# Predictions of a model fitted to DFT (not calculations)

## LaMgO4Y in P21/c, #14
ML-r2SCAN+U results
shear modulus: 67 GPa

## As2RhSb in I-42d, #122
ML-r2SCAN meta-GGA results
shear modulus: 42.0 GPa

## AlAs4S8 in P63/mmc, #194
ML-r2SCAN meta-GGA results
shear modulus: 11.4 GPa

## In11NiTa4 in P4mm, #99
ML-r2SCAN meta-GGA results
shear modulus: 53 GPa

## BIn5Lu6O18 in Cm, #8
ML-r2SCAN meta-GGA results
shear modulus: 57 GPa

## Co2H3O7Re in P-3, #147
ML-r2SCAN+U+rVV10 results
shear modulus: 15.8 GPa

## CaMn2O4Sb in C2/c, #15
ML-r2SCAN+U results
shear modulus: 41.3 GPa

## Y5ZrPd6 in Immm
ML-r2SCAN meta-GGA results
shear modulus: 30.7 GPa

## WMo2Te4Se2 in P-6m2
ML-r2SCAN+rVV10 results
shear modulus: 31.1 GPa

## Au3BaCa3GaGe2 in P63/mmc, #194
ML-r2SCAN meta-GGA results
shear modulus: 27.5 GPa

## AuCa2Cu2 in C2/m, #12
ML-r2SCAN meta-GGA results
shear modulus: 22.4 GPa

## B4LaSc in P6/mmm, #191
ML-r2SCAN meta-GGA results
shear modulus: 146 GPa